# Neural-network predictions for possibly hypothetical materials (not first-principles results)

Au5Si in P1 by ML-DFT (r2SCAN) -> ħω_p 4.74 eV
SrCa4TiGeO9 in P-1 by ML-hybrid DFT (HSE06) -> high-frequency dielectric constant 3.61
Zn2PtNi5 in P-4m2, #115, Pt_Zn–Zn_Pt double antisite, charge: 0 by ML-DFT (r2SCAN) -> total energy change on exchanging the positions of two nearby atoms 0.04 eV
CaHI(001) (P4/nmm) with a V(100) (Im-3m) overlayer by ML-r2SCAN+rVV10 with HSE06 band edges (remark: this method failed a lab check) -> Schottky barrier height for electrons 0.53 eV